Crystal  Functional  Areal energy density of the interface [J m-2]
YIr on BP(001)  ML-r2SCAN  0.21
VN/6H-SiC(0001) Schottky junction  ML-r2SCAN  0.33